{"formula": "crystalline AlNb–Al2O3 interface, with 2 interfacial O atoms per nm²", "xc": "ML-r2SCAN", "remark": "a learned potential made the glass", "unrelaxed Wad [J m⁻²]": 2.23}
{"formula": "hexagonal InCu2Zr3", "sg": "#194", "case": "neutral vacancy on the Zr sublattice (V_Zr), under zirconium-rich conditions", "xc": "ML-r2SCAN", "defect formation energy [eV]": 1.78}
{"formula": "SrMgOS", "sg": "P4/nmm", "xc": "ML-r2SCAN", "remark": "without LO-TO splitting", "highest optical phonon frequency at Γ [cm^-1]": 532}
{"formula": "hexagonal RhPd8Ag3Sc2La6", "sg": "#194", "case": "neutral vacancy on the Pd sublattice (V_Pd), under palladium-rich conditions", "xc": "ML-r2SCAN", "defect formation energy [eV]": 1.68}
{"formula": "monoclinic Zn2MgTe3(11-2) slab", "sg": "#9", "xc": "an ML model of the study of adsorption in HSE06+D4 (starting from r2SCAN's structures)", "hydrogen adsorption energy E_ads at the HSE06-D4 level [eV]": 1.58}
{"formula": "Ba2Ag3ZnGa4", "sg": "P-4m2", "xc": "ML-r2SCAN", "predicted E_gap [eV]": 0.00}
{"formula": "ScAu/AlGaAs2 (001) Schottky junction", "xc": "ML-r2SCAN with HSE06 band edges", "remark": "this method failed a lab check", "n-type Schottky barrier height [eV]": 0.63}
{"formula": "rhombohedral W2Sr3O9(10-11) slab", "sg": "#167", "case": "from the bulk band edges", "xc": "ML-r2SCAN", "ionization potential [eV]": 6.99}
{"formula": "Hf", "sg": "P63/mmc", "case": "dilute Te solute", "xc": "ML-r2SCAN", "heat of solution ΔH_sol from the pure element [eV]": -0.29}
{"formula": "triclinic Al5Ni3Be4O16(1-12) slab", "sg": "#2", "xc": "ML-r2SCAN", "ionization potential [eV]": 6.44}
{"formula": "monolayer ZrS3 on Cu3Au(111)", "xc": "ML-r2SCAN+rVV10 with HSE06 band edges", "remark": "this method failed a lab check", "n-type Schottky barrier height [eV]": 0.12}
{"formula": "InVO4 (011) deposited on Ge2ON2 (110)", "xc": "ML-r2SCAN+rVV10", "remark": "this method failed a lab check", "separation work [J m⁻²]": 1.38}